{"compound": "Ba₂Pd₄BiMg₃ intermetallic", "space_group": "P6̄", "method": "ML-r²SCAN", "reflection dip wavelength λ_dip [nm]": 452}
{"compound": "Mg₃Ag₆In₂ intermetallic", "space_group": "C2/m", "method": "ML-r²SCAN", "reflection dip wavelength λ_dip [nm]": 681}
{"compound": "Nb₂In intermetallic", "space_group": "I4/mmm", "method": "ML-r²SCAN", "reflection dip wavelength λ_dip [nm]": 481}
{"compound": "strontium iridium silicide SrIr₂Si₂", "space_group": "Fddd", "method": "ML-r²SCAN", "reflection dip wavelength λ_dip [nm]": 542}
{"compound": "MgHf₂ intermetallic", "space_group": "R3̄m", "method": "ML-r²SCAN", "reflection dip wavelength λ_dip [nm]": 572}
{"compound": "Ca₂Au₃InSn₄ intermetallic", "space_group": "P4̄m2", "method": "ML-r²SCAN", "reflection dip wavelength λ_dip [nm]": 595}
{"compound": "ruthenium beryllium silicide Ru₂BeSi", "space_group": "Fm3̄m", "method": "ML-r²SCAN", "reflection dip wavelength λ_dip [nm]": 551}
{"compound": "Ca₆Ag₂In intermetallic", "space_group": "Immm", "method": "ML-r²SCAN", "reflection dip wavelength λ_dip [nm]": 560}